At the ML-DFT-r2SCAN level, tetragonal Nb29Sc4S3O in No. 82 shows a formation energy per atom of -0.34 eV per atom. According to ML-DFT-r2SCAN, tetragonal Ni3V2 in No. 139 has a formation energy per atom of -0.15 eV per atom. According to ML-DFT-r2SCAN, tetragonal KAsN2 in No. 122 has a formation energy per atom of -0.12 eV per atom. At the ML-r2SCAN+U level, triclinic V2AlScO6 in No. 1 shows a formation energy per atom of -3.07 eV per atom. According to ML-DFT-r2SCAN, monoclinic Pt3Ac4Te in No. 6 has a formation energy per atom of -1.33 eV per atom. At the ML-DFT-r2SCAN level, monoclinic RuCoAs6 in No. 12 shows a formation energy per atom of -0.27 eV per atom. At the ML-r2SCAN+U level, orthorhombic MnRb2O4 in No. 57 shows a formation energy per atom of -1.67 eV per atom. According to ML-DFT-HSE06, rhombohedral Ba2CoO6H6 in No. 167 has a formation energy per atom of -1.63 eV per atom. According to ML-r2SCAN+rVV10, C10H10Li2Te8S2 in P21/c has a formation energy per atom of -0.08 eV per atom. According to ML-DFT-r2SCAN, tetragonal AgPd9Ni2 in No. 123 has a formation energy per atom of 0.01 eV per atom. According to ML-r2SCAN+rVV10, Sc4SnTe4 in P41 has a formation energy per atom of -1.25 eV per atom. According to ML-DFT-r2SCAN, orthorhombic Al6Mn6Y in No. 71 has a formation energy per atom of -0.30 eV per atom.